Estimates, from a fitted model

Columns: ML-estimated volume per atom [Å^3]; ML-estimated microhardness [GPa]; ML-estimated polycrystalline bulk modulus [GPa]; ML-estimated room-temperature thermal conductivity [W/(m K)]; ML-estimated formation enthalpy [eV/at.]
SnAgEu is 25.7 2.26 48.8 1.9 -0.59
ILi6C3S3O is 17.52 1.99 21.9 1.4 -1.0
Mn2CaNaF7 is 13.37 2.17 69 1.9 -3.3
AlSiBH5C5Cl6 is 17.43 1.65 9.2 1.8 -0.62
Ta3Ge2 is 16.50 8.9 208 9 -0.39
Hg3CoSbO6 is 14.74 3.73 84 1.5 -1.0
H4RhC5Br2ClO2 [P21/c, no. 14] is 15.78 1.84 10.2 1.9 -0.35
Co2O5Te is 11.13 7.2 150 5.3 -1.3
Ti2As2PbO14 is 15.00 4.18 43.2 2.3 -1.7
SbLuSe is 24.3 2.68 77 11 -1.4
Cr2V4Sr3O16 [P21/c, no. 14] is 13.36 5.9 76 2.3 -2.7
Lu2CNa2O2 is 14.60 7.0 93 3.0 -2.0
RbTlCl4 is 31.8 0.397 11.3 0.70 -1.3
Fe5Dy3Si12 is 14.75 9.6 142 6.6 -0.52
Er3Ge4B10Ru29 is 12.84 10.6 264 9 -0.32
Bi22Zr [Fd-3m, no. 227] is 33.0 0.57 39.5 6.4 -0.02
Ag4Ta2O7 is 13.87 3.59 107 1.2 -1.7
TlGa0.75Bi0.25Te2 is 31.6 0.92 23.3 0.34 -0.38
AlSbH9C3Cl3 is 14.74 1.13 8.5 1.5 -0.41
CuH7CIN2O6 is 10.65 1.28 20.2 1.3 -0.72
RuNa2Cl6 is 24.2 1.00 16.9 1.2 -1.4
Mg2F2Fe2OSe2 is 14.65 3.86 73 3.1 -2.0
Al2P2H9S11N is 17.41 1.38 14.5 1.4 -0.53
VI8N2F5 is 28.9 1.18 11.1 0.8 -0.76